Estimates, from a fitted model

# ML-estimated energy gap [electronvolts]; ML-estimated atomic volume [Å³ per atom]; ML-estimated elastic modulus E [gigapascals]; ML-estimated shear modulus [GPa]; ML-estimated highest optical mode frequency [cm⁻¹]
Li3Cd2In3S8 3.17 23.2 44.9 17.1 390
Li3Al0.2Ga0.8P2 2.30 16.34 94 39.7 460
AlHg2AsCl4 2.77 28.2 18.6 7.2 460
Gd0.23Y0.77VS4 (I41/amd) 1.63 22.5 56 21.5 480
BaNd2S4 2.77 25.9 79 31.8 310
VCuO2 1.76 10.87 146 55 720
SrNb2V1.96As0.04O11 2.07 14.59 95 37.4 1000
K9Bi13Te24 0.53 36.4 38.1 15.2 130
GdB(SbS4)2 2.04 23.4 36.2 14.7 710
NaBi3S5 0.92 25.0 48.4 19.6 280
Sr2SeO 3.63 23.7 80 31.3 330
Zn0.3Cd0.7Sc2S4 2.19 21.5 77 29.0 380
KInSe0.05S1.95 3.05 27.2 36.3 14.0 330
EuO4Sb 3.71 13.02 172 66 750
Pr0.51Sb1.49Te3 0.33 32.3 49.7 19.7 170
Cs0.99K0.01Lu7S11 2.07 25.2 75 29.1 350